Output of a DFT surrogate for materials that may not exist (not simulated directly)

[ML-r2SCAN+rVV10] orthorhombic Br3CaClCs2 [Immm]: energy of zero-point lattice vibrations = 17.8 meV/atom
[ML-DFT-r2SCAN] orthorhombic LaCuIn4 intermetallic [Cmcm]: density ρ = 7.75 g/cm3
[ML-r2SCAN+rVV10] NaOCN [Pnma]: cohesive energy = 5.17 eV atom⁻¹
[ML-DFT-r2SCAN] rhombohedral scandium iodide Sc7I12 [R-3]: magnetization M = 0.001 μ_B/atom
[ML-DFT-r2SCAN] orthorhombic zirconium thallium lead oxide ZrTl8PbO10 [Pmn21]: cohesive energy = 4.01 eV atom⁻¹
[ML-r2SCAN+U+rVV10 shifted to the HSE06 gap] tetragonal cesium rubidium calcium chloride CsRb2Ca6Cl15 [I4/mmm]: refractive index at a wavelength of 589 nm = 1.66
[ML-DFT-r2SCAN] monoclinic Ge2NNi3 [C2/c]: rms band velocity at the Fermi level = 3.13 ×10⁵ m/s
[ML-r2SCAN+U] CrSnTaO6 [P42nm]: vibrational free energy at 200 K = 64.4 meV/atom
[ML-DFT-r2SCAN] Sr4YLu3Ga8Si8 [I-42m]: stiffness coefficient c11 = 124 GPa
[ML-r2SCAN+U+rVV10] CdCoCu2Cl8 [C2/c]: V/N = 22.2 Å³/atom
[ML-DFT-r2SCAN] monoclinic AsFe9Se16 [P21], neutral selenium-site vacancy (VSe): total magnetic moment change ΔM upon vacancy formation = 0.053 μB
[ML-DFT-r2SCAN] orthorhombic ScTi5In2 intermetallic [Amm2]: Poisson's ratio σ = 0.272